Estimates, from a fitted model

# ML-estimated Debye temperature [K]; ML-estimated heat of formation [eV/atom]; ML-estimated bulk modulus [GPa]
In5Cu | 166 -0.03 49.3
PtSeTe | 212 -0.31 61
Fe$_2$SrTe$_2$S | 204 -0.9 36.0
SbAsH$_5$O$_3$ | 240 -0.73 17.3
Co6Mo6B | 483 -0.12 297
RhOs$_4$ | 457 -0.02 367
Rb$_{0.2}$K$_{0.8}$Br | 159 -2.0 14.8
TiPr$_{0.4}$Nb$_{1.6}$Mo | 278 -0.06 126
DyZn$_4$B$_4$ (P4$_2$/nmc, No. 137) | 498 -0.33 130
Mn$_{0.4}$Ni$_{0.6}$ (Im$\bar{3}$m, No. 229) | 418 -0.16 134
BiBaNiO4 | 287 -1.8 88
VSrSeO$_5$Cl | 308 -2.1 47.0
Zr$_{2.6}$Ca$_{0.4}$Ge | 314 -0.62 95
Au$_5$InCa | 167 -0.42 103
Ir$_4$Co$_3$NaS$_{12}$ | 333 -0.58 114
Ba$_{0.85}$Ir$_4$As$_{11.4}$Sn$_{0.6}$ | 305 -0.52 131
SmRhGe | 287 -1.0 111
NdTlTe$_2$ | 153 -1.2 30.8
Fe0.8In1.2O3 (I213) | 469 -1.8 189
Ca$_2$Mn | 245 -0.01 27.3
Mo$_{0.8}$W$_{0.2}$S$_2$ (R3m, No. 160) | 311 -1.0 56
Sn$_3$Pt | 221 -0.39 94
Sb$_{1.62}$Er$_{0.18}$Bi$_{0.24}$S$_{2.96}$ | 219 -0.44 35.0
TaAl22 | 439 -0.09 83
K$_{0.6}$Na$_{0.4}$CuGd$_2$S$_4$ (Cmc2$_1$, No. 36) | 271 -1.8 58
NdPdCd2 | 191 -0.59 76
Sc$_3$As$_2$S | 415 -1.7 90
Rh$_2$In$_4$Sc$_5$ | 293 -0.75 94
Be3Fe2Ge6O18 | 528 -2.1 132
NiEuBa (P6$_3$/mmc, No. 194) | 133 -0.16 19.2
NbB$_2$Pd$_2$ | 391 -0.51 241
FeLaPS | 343 -1.5 85